# Output of a DFT surrogate for known or invented materials

formula, symmetry, system, method, remark, result
Sc3Fe, #223, (100) slab, ML-r²SCAN, -, specific surface energy 1.23 J/m2
In0.25Al0.75P0.875Sb0.125/Si0.875Ge0.125 on GaAs(001), -, -, ML-HSE06 + SOC, this method failed a lab check, conduction-band edge of Si0.875Ge0.125 above that of In0.25Al0.75P0.875Sb0.125 -0.46 eV
Ni(Ga2H4)3(GaO3)2, P-3c1, -, ML-r²SCAN+rVV10, -, bulk modulus B0 27.6 GPa
tetragonal Si3Ge (112) [diamond structure (110)] grown on trigonal cadmium chloride (0001), -, -, ML-r²SCAN+rVV10 with HSE06 band edges, -, valence-band edge of Si3Ge above that of CdCl2 3.52 eV
La6MgZn5, #71, (110) slab, ML-r²SCAN, -, specific surface energy 0.90 J/m2
Mg12Ti9Zn4Ga2Cu15, #123, -, ML-r²SCAN, -, bulk modulus B0 93 GPa
Sc6MnGa12Co2Ge3, #38, -, ML-r²SCAN, -, plasma energy 2.40 eV
Cd2(TeO3)Cl2, #11, 300 K, ML-r²SCAN+U+rVV10, -, κ_lat without phonon-isotope scattering 1.47 W/mK
a-Al2O3-Nb2O5 (molar ratio 87:13), -, -, ML-r²SCAN with HSE06's shift, a learned potential made the glass; this method failed a lab check, estimated Eg (Tauc) 4.48 eV
Ga4Cu2B3, #38, -, ML-r²SCAN, -, plasma energy 5.80 eV
Na2PdBr6, #14, -, ML-HSE, -, estimated energy band gap 1.76 eV
CuAl on O-terminated diamond(111), -, -, ML-r²SCAN with HSE06 band edges, this method failed a lab check, n-type barrier height 3.35 eV
La2PdN, #63, -, ML-r²SCAN, -, bulk modulus B0 89 GPa
amorphous SiO2/HfO2 interface modified by an oxide layer of 75 at.% Ge and 25 at.% Ti on a cation basis, -, -, ML-r²SCAN, a learned potential made the glass; this method failed a lab check; the HfO2 is largely crystalline, ΔVt -0.070 V
amorphous Pb45Si41Hf14 oxide, -, -, ML-r²SCAN+rVV10, a learned potential made the glass, formation energy -2.54 eV/atom
PtAg6, #166, -, ML-r²SCAN, -, plasma energy 7.06 eV
RhPb on ZnO(0001), -, -, ML-r²SCAN with HSE06 band edges, this method failed a lab check, n-type barrier height -0.52 eV
bilayer Ti2PtSe6, -, -, ML-r²SCAN+rVV10, this method failed a lab check, energy per unit area required to separate the layers 0.332 J/m2
LiFeVSe3, #11, -, ML-r²SCAN, -, electrical resistivity at 300 K 152 micro-ohm cm
Sc8Mn21Ni3N16, #44, (121) slab, ML-r²SCAN, -, specific surface energy 1.64 J/m2
Ir4Sn3Ga, Pm, -, ML-r²SCAN, -, formation energy -0.27 eV/atom
KCuNiF6, #62, -, ML-r²SCAN+U, -, bulk modulus B0 65 GPa
solid solution of barium in silver at a temperature of 450 K, -, -, ML-r²SCAN, -, free energy change per solute atom on segregation from the bulk to grain boundaries -1.43 eV
CsNpZn3Hg6BS13, #11, -, ML-HSE, -, estimated energy band gap 1.90 eV